Surrogate-model predictions for real and hypothetical materials.

compound, space group, system, functional, result
Ti₂MnGa₂, P4/mbm, (201) facet, ML-RPBE, E_ad of N using RPBE -1.71 eV
Ti3ON3, I-43m, (100) surface, an ML model of the study of adsorption in HSE06+D4 (starting from r2SCAN's structures), HSE06+D4 adsorption energy of sulfur -0.74 eV
ZnAs₂Pd₄Ru₃, Cmme, (001) facet, ML-RPBE, E_ad of H using RPBE -0.11 eV
Pd5SnSb, P4/mmm, (112) surface, ML-RPBE, E_ad of O using RPBE 1.39 eV
copper(II) tantalate (CuTa₂O₆), Imm2, (010) facet, an ML model of the study of adsorption in HSE06+D4 (starting from r2SCAN's structures), HSE06+D4 adsorption energy of hydrogen -1.20 eV
Y₂ReC₂, Pnma, (210) facet, ML-r²SCAN, energy of adsorption of CO (r²SCAN meta-GGA) -2.41 eV
Si₂NbAu₂, I4/mmm, (001) facet, an ML model of the study of adsorption in HSE06+D4 (starting from r2SCAN's structures), CO adsorption energy (HSE06+D4) -0.64 eV
BiRh2Te3, P21/m, (11-2) surface, ML-RPBE, E_ad of O using RPBE 1.65 eV
Li2Pd2H5, Cmce, (001) surface, ML-RPBE, E_ad of C using RPBE 3.82 eV
Ce2GdCr2, P4/mbm, (201) surface, ML-RPBE, E_ad of O using RPBE -2.82 eV
HgCd₂ZnS₄, P-4m2, (116) facet, ML-RPBE, E_ad of O using RPBE 2.18 eV
KSr2BiO5, Immm, (012) surface, ML-RPBE, E_ad of C using RPBE 3.09 eV
Cr₇SbMoC₇, Pmm2, (011) facet, ML-RPBE, E_ad of S using RPBE -1.62 eV
LaMn₄Ga₈, I4/mmm, (001) facet, ML-RPBE, adsorption energy of NH₂ calculated with the RPBE functional -0.24 eV
LiNiTe, P4/nmm, (001) facet, ML-RPBE, adsorption energy of OOH calculated with the RPBE functional 3.71 eV
sodium thioarsenite (Na₃AsS₃), P2₁3, (111) facet, ML-RPBE, E_ad of H using RPBE 0.49 eV
Hf₂Mn₃Ni₄, C2/m, (001) facet, an ML model of the study of adsorption in HSE06+D4 (starting from r2SCAN's structures), OH adsorption energy (HSE06+D4) -1.71 eV
ScAs₂P₃, P2₁/m, (100) facet, ML-RPBE, adsorption energy of CO calculated with the RPBE functional -0.21 eV
Li₃Se₄, C2, (100) facet, an ML model of the study of adsorption in HSE06 (starting from r2SCAN+rVV10's structures), E_ads(O) from HSE06 1.59 eV
YAuLa, F-43m, (110) facet, ML-RPBE, E_ad of N using RPBE -2.22 eV
Co₄Ir₂Pt₃, P-3, (1-20) facet, ML-RPBE, adsorption energy of CH₃ calculated with the RPBE functional 0.67 eV
Y₅Sn₄, P6₃/mcm, (11-20) facet, ML-r²SCAN, r²SCAN ΔE_ads(N) -2.03 eV
FeCuC, R-3m, (10-17) facet, ML-r²SCAN, r²SCAN ΔE_ads(S) -1.43 eV
TiRuSi, Pnma, (410) facet, ML-RPBE, adsorption energy of CO calculated with the RPBE functional -1.96 eV